Estimated by a model fitted to DFT

With surrogate r²SCAN+rVV10, we obtain for Pm-3m FeCo(110) on P42/mnm MoO2(100) a work of separation of 2.08 J/m².
With surrogate r²SCAN+rVV10, we obtain for Pm-3m PdCu3(111) on F-43m BP(110) (remark: this method failed a lab check: work of separation) a work of separation of 2.55 J/m².
Calculations on I4/mcm Fe2B(211) on P-6m2 MoC(10-11) with surrogate r²SCAN+rVV10 yield a work of separation of 4.03 J/m².
With surrogate r²SCAN+rVV10, we obtain for the Hf$_3$Te$_2$(001)/K$_2$Pt(110) interface (remark: this method failed a lab check: work of separation) a work of separation of 0.54 J/m².
With surrogate r²SCAN+rVV10, we obtain for Fd-3m YNi2(100) on R-3m CaCN2(01-12) (remark: this method failed a lab check: work of separation) a work of separation of 0.99 J/m².
With surrogate r²SCAN+rVV10, we obtain for P4/mmm PdHg(101) on Pm-3m Ti3AlC(111) a work of separation of 3.19 J/m².
With surrogate r²SCAN+rVV10, we obtain for the hexagonal YSi$_2$(10$\bar{1}$0)/MgAl$_2$Se$_4$(0001) interface (remark: this method failed a lab check: work of separation) a work of separation of 0.27 J/m².
With surrogate r²SCAN+rVV10, we obtain for the PdAs$_2$(100)/LaCuOSe(102) interface (remark: this method failed a lab check: work of separation) a work of separation of 0.85 J/m².
With surrogate r²SCAN+rVV10, we obtain for the Ni$_3$Si(100)/RbCaF$_3$(110) interface (remark: this method failed a lab check: work of separation) a work of separation of 0.83 J/m².
With surrogate r²SCAN+rVV10, we obtain for P63/mmc V2AlC(0001) on P63/mmc Cd(0001) a work of separation of 3.1 J/m².
With surrogate r²SCAN+rVV10, we obtain for the IrGe$_4$(10$\bar{1}$1)/Pt(111) interface a work of separation of 3.25 J/m².
Calculations on the Ca$_3$BiN(110)/Rb$_2$Se(110) interface with surrogate r²SCAN+rVV10 yield a work of separation of 0.54 J/m².